These calculated values have been blurred a little, so none is exact.

Evaluating the CBM of InAs$_{0.5}$Sb$_{0.5}$ relative to InAs$_{0.875}$Sb$_{0.125}$ for the InAsSb (12.5% Sb)/InAsSb (50% Sb) interface, strained to InAs (110) with approximate HSE06 + SOC gives 0.2 eV.
This section concerns Si0.625Ge0.375/Si0.09375Ge0.90625 on Ge(001), whose CBM of Si$_{0.09375}$Ge$_{0.90625}$ relative to Si$_{0.625}$Ge$_{0.375}$ in approximate HSE06 + SOC is about 0.43 eV.
What does approximate HSE06 + SOC give for the CBM of AlP relative to GaAs$_{0.125}$P$_{0.875}$ of the GaAsP (87.5% P)/AlP interface, strained to GaP (001)? -0.8 eV.
Method: approximate dielectric-dependent hybrid + SOC; property: CBM of β-Al$_{0.25}$Ga$_{1.75}$O$_{3}$ relative to β-Al$_{0.5}$In$_{0.25}$Ga$_{1.25}$O$_{3}$; structure: the β-Al$_{0.5}$In$_{0.25}$Ga$_{1.25}$O$_{3}$/β-(Al$_{0.125}$Ga$_{0.875}$)$_{2}$O$_{3}$ interface, strained to β-Al$_{0.25}$Ga$_{1.75}$O$_{3}$ ($\bar{2}$01); value: about -0.07 eV.
According to approximate HSE06 + SOC, the CBM of Al$_{0.5}$Ga$_{0.5}$Sb relative to InAs for the InAs/AlGaSb (50% Al) interface, strained to InAs (001) equals about 1.51 eV.
